Predictions of a model fitted to DFT for materials that may not exist (not simulated directly):

[ML-r2SCAN+rVV10] Be(0001) on Ca-ended CaTiO3(010) (orthorhombic perovskite structure): interfacial spacing d = 2.39 angstrom
[ML-r2SCAN+rVV10] tin(100) bonded to calcium fluoride (111): interfacial spacing d = 3.02 angstrom
[ML-r2SCAN+rVV10] Ca(111) on Sr-ended SrHfO3(101) (orthorhombic perovskite structure): interfacial spacing d = 2.61 angstrom
[ML-r2SCAN+rVV10] molybdenum(110) bonded to BaO-terminated barium titanate (001): interfacial spacing d = 2.73 angstrom
[ML-r2SCAN+rVV10] cadmium(0001) bonded to boron phosphide (110): interfacial spacing d = 2.27 angstrom
[ML-r2SCAN+rVV10] Ce(111) on Ti-ended TiB2(0001) (aluminium diboride structure): interfacial spacing d = 2.76 angstrom
[ML-r2SCAN+rVV10] Pt3Sn(111) bonded to dimolybdenum carbide (101): interfacial spacing d = 1.94 angstrom
[ML-r2SCAN+rVV10] yttrium(0001) bonded to niobium pentoxide (111): interfacial spacing d = 0.91 angstrom